Values estimated by a neural network for known or invented materials (not first-principles results)

When PtSnO (Pca21) is calculated with ML-r²SCAN, the phonon cut-off frequency ν_max is 533 cm-1.